Machine-learning estimates, not calculations

At the ML-predicted r2SCAN+rVV10 level, bismuth telluride (0001) (R-3m)/Mg4Nb2O9(0001) (P-3c1) shows an ideal work of separation of 0.38 J m⁻². At the ML-predicted r2SCAN+rVV10 level, P213 PtAl(110) on P63/mmc NiSb(0001) shows an ideal work of separation of 3.1 J m⁻². At the ML-predicted r2SCAN+rVV10 level, Ir4Si5(001) (P2_1/m)/barium calcium tungstate (110) (I4/m) (remark: this method failed a lab check: work of separation) shows an ideal work of separation of 1.81 J m⁻². According to ML-predicted r2SCAN+rVV10, SiGe(110) (F-43m)/SrN2O6(110) (Pa-3) has an ideal work of separation of 0.48 J m⁻². According to ML-predicted r2SCAN+rVV10, yttrium disilicide (103) (I4_1/amd)/ditantalum boride (211) (I4/mcm) has an ideal work of separation of 3.46 J m⁻². According to ML-predicted r2SCAN+rVV10, rhenium(0001) (P6_3/mmc)/magnesium chloride (0001) (P-3m1) (remark: this method failed a lab check: work of separation) has an ideal work of separation of 0.21 J m⁻². At the ML-predicted r2SCAN+rVV10 level, RbHoO2(0001) (R-3m)/cadmium sulfide (10-10) (P6_3mc) shows an ideal work of separation of 0.33 J m⁻². At the ML-predicted r2SCAN+rVV10 level, La4Ti3O12(0001) (R-3)/SrGa4O7(100) (C2/c) shows an ideal work of separation of 2.22 J m⁻². According to ML-predicted r2SCAN+rVV10, P63/mmc Cr2AlC(0001) on Pm-3m TiRe(110) has an ideal work of separation of 5.99 J m⁻². According to ML-predicted r2SCAN+rVV10, titanium nitride (100) (Fm-3m)/titanium nickel tin (100) (F-43m) (remark: this method failed a lab check: work of separation) has an ideal work of separation of 1.97 J m⁻². At the ML-predicted r2SCAN+rVV10 level, BaNbO3(110) (Pm-3m)/Zr5Si3(10-10) (P6_3/mcm) shows an ideal work of separation of 2.41 J m⁻². At the ML-predicted r2SCAN+rVV10 level, Ru2Si(010) (Pnma)/Ti3Ge(110) (I-4) shows an ideal work of separation of 4.06 J m⁻². According to ML-predicted r2SCAN+rVV10, Im-3m Na(100) on Im-3m Ta(110) has an ideal work of separation of 1.2 J m⁻². According to ML-predicted r2SCAN+rVV10, P63/mmc PdTe(0001) on Cmc21 Ag2GeS3(100) (remark: this method failed a lab check: work of separation) has an ideal work of separation of 0.71 J m⁻². According to ML-predicted r2SCAN+rVV10, SRO(010) (Pnma)/magnesium germanium phosphide (100) (I-42d) (remark: this method failed a lab check: work of separation) has an ideal work of separation of 2 J m⁻². At the ML-predicted r2SCAN+rVV10 level, Pm-3n V3Sn(100) on R-3c GaF3(10-14) (remark: this method failed a lab check: work of separation) shows an ideal work of separation of 1.83 J m⁻². At the ML-predicted r2SCAN+rVV10 level, indium(001) (I4/mmm)/RbLuO2(10-14) (R-3m) (remark: this method failed a lab check: work of separation) shows an ideal work of separation of 0.57 J m⁻². At the ML-predicted r2SCAN+rVV10 level, hafnium oxide (001) (P4_2/nmc)/rubidium calcium fluoride (110) (Pm-3m) shows an ideal work of separation of 1.27 J m⁻². At the ML-predicted r2SCAN+rVV10 level, Sr3BiN(100) (Pm-3m)/InGaN2(010) (Pmc2_1) [wurtzite (10-10)] shows an ideal work of separation of 1.8 J m⁻². According to ML-predicted r2SCAN+rVV10, cerium(001) in contact with Si-terminated W5Si3-type pentatungsten trisilicide (110) (remark: this method has passed no lab check, and failed one on pairs that react) has an ideal work of separation of 2.92 J m⁻². According to ML-predicted r2SCAN+rVV10, Cmcm SrSn(001) on Cmcm NiB(110) has an ideal work of separation of 1.86 J m⁻². At the ML-predicted r2SCAN+rVV10 level, P63/mmc AuSn(10-10) on Cmcm TiSi2(010) shows an ideal work of separation of 2.07 J m⁻². According to ML-predicted r2SCAN+rVV10, tantalum disilicide (10-10) (P6_422)/ScAlN2(110) (Pmc2_1) [wurtzite (10-10)] (remark: this method failed a lab check: work of separation) has an ideal work of separation of 2.92 J m⁻². According to ML-predicted r2SCAN+rVV10, SrPd5(11-21) (P6/mmm)/molybdenum monocarbide (11-20) (P-6m2) has an ideal work of separation of 3.58 J m⁻². According to ML-predicted r2SCAN+rVV10, yttrium oxyfluoride (0001) (R-3m)/beryllium oxide (11-20) (P6_3mc) has an ideal work of separation of 0.91 J m⁻². At the ML-predicted r2SCAN+rVV10 level, P63/mmc Mo2GaC(10-12) on Cmcm VB(010) shows an ideal work of separation of 5.3 J m⁻². At the ML-predicted r2SCAN+rVV10 level, cobalt monoboride (210) (Pnma)/magnesium(0001) (P6_3/mmc) shows an ideal work of separation of 2.59 J m⁻². At the ML-predicted r2SCAN+rVV10 level, Im-3m Li(110) on R-3m Bi2Te2Se(0001) (remark: this method failed a lab check: work of separation) shows an ideal work of separation of 1.45 J m⁻². According to ML-predicted r2SCAN+rVV10, nickel disilicide (110) (Fm-3m)/gallium antimonide (110) (F-43m) (remark: this method failed a lab check: work of separation) has an ideal work of separation of 0.98 J m⁻². According to ML-predicted r2SCAN+rVV10, PtCoO2(01-12) (R-3m)/nickel monoboride (010) (Cmcm) has an ideal work of separation of 2.04 J m⁻². At the ML-predicted r2SCAN+rVV10 level, titanium nitride (100) (Fm-3m)/TiAlN2(110) (P4/mmm) [rock salt (100)] shows an ideal work of separation of 3.54 J m⁻². At the ML-predicted r2SCAN+rVV10 level, germanium dioxide (10-11) (P3_121)/sodium telluride (110) (Fm-3m) shows an ideal work of separation of 1.23 J m⁻².